Task: estimate the ML-r2SCAN shifted to the HSE06 gap result for CsCd2GaO4 (space group I-42m, no. 121).
Answer: direct optical absorption onset E_onset at 1 μm⁻¹ 2.65 eV

Task: estimate the ML-r2SCAN+rVV10 shifted to the HSE06 gap result for C10H10Cl2O2 (space group Cc, no. 9).
Answer: direct optical absorption onset E_onset at 1 μm⁻¹ 4.63 eV

Task: estimate the ML-r2SCAN+rVV10 shifted to the HSE06 gap result for C12H12Na2O14K2 (space group P-1, no. 2).
Answer: direct optical absorption onset E_onset at 1 μm⁻¹ 6.50 eV

Task: estimate the ML-r2SCAN shifted to the HSE06 gap result for NaCaH3 (space group P2_1/c, no. 14).
Answer: direct optical absorption onset E_onset at 1 μm⁻¹ 4.66 eV

Q: What does ML-r2SCAN shifted to the HSE06 gap give for Be3P2 (space group P2_12_12_1, no. 19)?
A: The direct optical absorption onset E_onset at 1 μm⁻¹ is 2.51 eV.

Task: estimate the ML-r2SCAN shifted to the HSE06 gap+SOC result for CsBCl4 (space group P-42_1c, no. 114).
Answer: direct optical absorption onset E_onset at 1 μm⁻¹ 7.10 eV

Task: estimate the ML-r2SCAN+U+rVV10 shifted to the HSE06 gap result for NaBr3 (space group P-1, no. 2).
Answer: direct optical absorption onset E_onset at 1 μm⁻¹ 2.92 eV

Q: What does ML-r2SCAN+rVV10 shifted to the HSE06 gap give for Rb2AgAuS2 (space group C2/m, no. 12)?
A: The direct optical absorption onset E_onset at 1 μm⁻¹ is 3.36 eV.

Q: What does ML-r2SCAN+rVV10 shifted to the HSE06 gap give for C11H11FO3W2 (space group P21)?
A: The direct optical absorption onset E_onset at 1 μm⁻¹ is 3.26 eV.

Task: estimate the ML-r2SCAN shifted to the HSE06 gap result for Cs2K4Be2O5 (space group C2/m).
Answer: direct optical absorption onset E_onset at 1 μm⁻¹ 4.38 eV

Q: What does ML-r2SCAN+rVV10 shifted to the HSE06 gap give for CsLaSeS (space group R3m)?
A: The direct optical absorption onset E_onset at 1 μm⁻¹ is 3.38 eV.

Q: What does ML-r2SCAN+rVV10 shifted to the HSE06 gap give for C8H7Ni2N3S (space group P-1)?
A: The direct optical absorption onset E_onset at 1 μm⁻¹ is 2.68 eV.

Task: estimate the ML-r2SCAN shifted to the HSE06 gap result for Bi2HfS5 (space group Pnma).
Answer: direct optical absorption onset E_onset at 1 μm⁻¹ 2.04 eV

Q: What does ML-r2SCAN+rVV10 shifted to the HSE06 gap give for NpAt2Cl3 (space group Imm2, no. 44)?
A: The direct optical absorption onset E_onset at 1 μm⁻¹ is 1.54 eV.

Task: estimate the ML-r2SCAN shifted to the HSE06 gap result for Ba7SiO4(BO3)3Br (space group P6_3mc, no. 186).
Answer: direct optical absorption onset E_onset at 1 μm⁻¹ 6.05 eV

Q: What does ML-r2SCAN+U+rVV10 shifted to the HSE06 gap give for NH4Co(HCO2)Br2 (space group C2/c, no. 15)?
A: The direct optical absorption onset E_onset at 1 μm⁻¹ is 4.43 eV.

Q: What does ML-r2SCAN+rVV10 shifted to the HSE06 gap give for Si12H8BrClN2O4 (space group P-1, no. 2)?
A: The direct optical absorption onset E_onset at 1 μm⁻¹ is 3.16 eV.

Task: estimate the ML-r2SCAN+rVV10 shifted to the HSE06 gap result for KBiMgBr6 (space group P-1, no. 2).
Answer: direct optical absorption onset E_onset at 1 μm⁻¹ 4.24 eV

Q: What does ML-r2SCAN+rVV10 shifted to the HSE06 gap give for C9H13Cl2CuO3 (space group P-1, no. 2)?
A: The direct optical absorption onset E_onset at 1 μm⁻¹ is 3.46 eV.

Q: What does ML-r2SCAN+rVV10 shifted to the HSE06 gap give for BaPuAl2Se6 (space group P4/nnc)?
A: The direct optical absorption onset E_onset at 1 μm⁻¹ is 1.36 eV.

Task: estimate the ML-r2SCAN+rVV10 shifted to the HSE06 gap result for ordered BaSe0.8S0.2 (space group I4/mmm, no. 139).
Answer: direct optical absorption onset E_onset at 1 μm⁻¹ 3.00 eV

Task: estimate the ML-r2SCAN+rVV10 shifted to the HSE06 gap result for ZnGaInTe4 (space group C2, no. 5).
Answer: direct optical absorption onset E_onset at 1 μm⁻¹ 1.86 eV

Task: estimate the ML-r2SCAN shifted to the HSE06 gap result for Ba2BiNbO6 (space group C2/m, no. 12).
Answer: direct optical absorption onset E_onset at 1 μm⁻¹ 3.28 eV

Task: estimate the ML-r2SCAN shifted to the HSE06 gap result for Sr2MnWN4 (space group Pmmn, no. 59).
Answer: direct optical absorption onset E_onset at 1 μm⁻¹ 2.45 eV

Task: estimate the ML-r2SCAN shifted to the HSE06 gap result for Na6Pu2SO12 (space group R3m, no. 160).
Answer: direct optical absorption onset E_onset at 1 μm⁻¹ 2.95 eV

Q: What does ML-r2SCAN shifted to the HSE06 gap give for SrCa2O3 (space group P-3m1)?
A: The direct optical absorption onset E_onset at 1 μm⁻¹ is 5.34 eV.

Q: What does ML-r2SCAN shifted to the HSE06 gap+SOC give for NaPbAlF6 (space group P312)?
A: The direct optical absorption onset E_onset at 1 μm⁻¹ is 6.13 eV.

Q: What does ML-r2SCAN shifted to the HSE06 gap give for ordered Zn0.5Mg0.5Te (space group I-42d, no. 122)?
A: The direct optical absorption onset E_onset at 1 μm⁻¹ is 2.84 eV.

Task: estimate the ML-r2SCAN+rVV10 shifted to the HSE06 gap result for Ag2SiS3 (space group Cmc2_1, no. 36).
Answer: direct optical absorption onset E_onset at 1 μm⁻¹ 2.84 eV

Task: estimate the ML-r2SCAN shifted to the HSE06 gap result for RaAl2O4 (space group P2_1, no. 4).
Answer: direct optical absorption onset E_onset at 1 μm⁻¹ 6.30 eV

Q: What does ML-r2SCAN+U shifted to the HSE06 gap give for Mn2La2O7 (space group Fd-3m)?
A: The direct optical absorption onset E_onset at 1 μm⁻¹ is 2.41 eV.

Task: estimate the ML-r2SCAN shifted to the HSE06 gap result for K4Ga3SnSb2F17 (space group P-1, no. 2).
Answer: direct optical absorption onset E_onset at 1 μm⁻¹ 4.43 eV